Machine-learning estimates, not calculations

When the Ni_C substitutional defect immediately neighbouring one Te atom in place of a host C atom in C in Fd-3m is calculated with surrogate HSE06, the charge-neutral pair binding energy is 5.49 eV.

When a complex of Cl in place of one O atom and Li on the Be site in wurtzite BeO in P63mc is calculated with estimated HSE06, the binding energy (positive if they attract) (Cl_O(+1) + Li_Be(+1) → Cl_O–Li_Be(+2)) is 1.49 eV.

When Fe on Al's site next to interstitial Cu in corundum (Al2O3) is calculated with ML-estimated HSE06, the binding energy associated with Fe_Al(-1) + Cu_i(-1) → Fe_Al–Cu_i(-2) is 1.18 eV.

We ran ML-estimated HSE06 on F on N's site next to interstitial O in hexagonal BN and found that its binding energy evaluated at the conduction band's bottom is 2.63 eV.

We ran ML-predicted HSE06 on a nearest-neighbor pair of Fe at a Zr site and F at an O site in zircon, ZrSiO4 and found that its energy released by the reaction F_O(+1) + Fe_Zr(-2) → F_O–Fe_Zr(-1) is 1.28 eV.

When substitutional Zr on the Zn site and one Al atom in place of a host Zn atom on neighbouring sites in zinc-blende ZnS is calculated with ML-HSE06, the complex binding energy for total charge +1 is 0.16 eV.

When one Se atom in place of a host O atom as a nearest neighbour of one Mn atom in place of a host Ti atom in rutile TiO2 in P42/mnm is calculated with ML-HSE06, the pair binding energy for a Fermi level at mid-gap is 0.17 eV.

We ran ML-estimated HSE06 on the Te_Si-Fe_i complex in 4H-SiC and found that its binding energy (positive if they attract) (Fermi level at mid-gap) is -0.41 eV.

When the B_Si-Li_i pair in silicon is calculated with ML-HSE06, the binding energy (positive if they attract) (between neutral defects) is 1.48 eV.

When the Re_Mo-Mn_i complex in 2H-MoS2 is calculated with estimated HSE06, the binding energy associated with Re_Mo(0) + Mn_i(+1) → Re_Mo–Mn_i(+1) is 0.38 eV.

When Sn on Zr's site next to interstitial Zr in monoclinic ZrO2 is calculated with ML-predicted HSE06, the binding energy (positive if they attract) (Sn_Zr(0) + Zr_i(+4) → Sn_Zr–Zr_i(+4)) is 0.42 eV.

We ran surrogate HSE06 on a complex of interstitial Li and W occupying one Ga site at nearest-neighbour separation in wurtzite GaN in P63mc and found that its binding energy (positive if they attract) (Fermi level at the valence band's top) is -1.36 eV.

We ran estimated HSE06 on the nearest-neighbour pair of P substituting for As and the Hf_B substitutional defect in zinc-blende BAs and found that its association energy for Hf_B(+1) + P_As(0) → Hf_B–P_As(+1) is 0.26 eV.

We ran surrogate HSE06 on a complex of Ti in place of one In atom and a Mn atom at an interstitial site in bixbyite In2O3 and found that its energy released by the reaction Ti_In(+1) + Mn_i(+1) → Ti_In–Mn_i(+2) is -0.07 eV.

When B on Ga's site next to interstitial K in zinc-blende GaAs is calculated with surrogate HSE06, the binding energy for all-neutral constituents is -0.06 eV.

We ran surrogate HSE06 on C on the Sc site next to substitutional Sn on the Sc sublattice in cubic Sc2O3 in Ia-3 and found that its binding energy when E_F lies at the conduction band's bottom is 0.51 eV.

We ran estimated HSE06 on the Sn_Ge-C_i pair in germanium and found that its E_B (neutral) is 0.22 eV.

We ran estimated HSE06 on the As_O-B_Si complex in sinoite (Si2N2O) and found that its stabilization energy of the pair in As_O(+2) + B_Si(0) → As_O–B_Si(+2) is 3.25 eV.

When the 1NN complex of Ge at a site normally held by La with Hf at a site normally held by La in rhombohedral LaAlO3 is calculated with ML-estimated HSE06, the Fermi-level-dependent binding energy at the conduction band's bottom is 0.47 eV.

When Sn on the W site next to a Ta_W substitution in bulk 2H-WSe2 is calculated with ML-predicted HSE06, the binding energy (attraction positive) for Sn_W(0) + Ta_W(-1) → Sn_W–Ta_W(-1) is -0.09 eV.

We ran surrogate HSE06 on a single F atom replacing O adjacent to the Na-on-Hf substitution in monoclinic HfO2 in P21/c and found that its fixed-charge binding energy (q = -2) is 1.41 eV.

We ran ML-estimated HSE06 on one C atom in place of a host Al atom adjacent to Zn on the Al sublattice in wurtzite AlN and found that its binding energy of the neutral pair is 4.05 eV.

We ran estimated HSE06 on Cu on Ge's site next to Li on Ge's site in alpha-quartz GeO2 and found that its complex binding energy for total charge 0 is 2.91 eV.

We ran ML-predicted HSE06 on a Sr_In substitution next to an Y_Zn substitution in InGaZnO4 in P2/m (an ordered alloy) and found that its pair binding energy at total charge +2 is -0.1 eV.

We ran ML-predicted HSE06 on the B_Si-V_Si pair in α-quartz SiO2 in P3221 and found that its binding energy (positive if they attract) (between neutral defects) is 1.58 eV.

We ran ML-HSE06 on Be on Si's site next to interstitial Co in zircon-type HfSiO4 and found that its binding energy when E_F lies at mid-gap is 2.28 eV.

When substitutional Ga on the Si site in the first coordination shell of a single Mn interstitial in SiGe, ordered as zinc blende (the real alloy is random) is calculated with estimated HSE06, the binding energy (positive if they attract) (between neutral defects) is 1.3 eV.

We ran estimated HSE06 on Mg replacing a La atom beside an Al_La substitution in hexagonal La2O3 and found that its stabilization energy of the pair in Al_La(-1) + Mg_La(-1) → Al_La–Mg_La(-2) is -0.03 eV.

We ran estimated HSE06 on silver at a cadmium site paired with a N_i interstitial in cubic CdTe and found that its binding energy (positive if they attract) (Ag_Cd(0) + N_i(+1) → Ag_Cd–N_i(+1)) is 0.66 eV.

When Fe replacing a Ga atom next to Si replacing a Ga atom in β-Ga2O3 is calculated with estimated HSE06, the binding energy (positive if they attract) (Fermi level at the conduction band's bottom) is 0.47 eV.

We ran ML-estimated HSE06 on the first-neighbour pair formed by one Ba atom in place of a host Zr atom and Ta substituting for Zr in HfZrO4 in Pc (an ordered alloy) and found that its binding energy (positive if they attract) (between neutral defects) is 3.46 eV.

When N on P's site next to interstitial Fe in zinc-blende GaP is calculated with surrogate HSE06, the pair binding energy for a Fermi level at the valence band's top is 0.14 eV.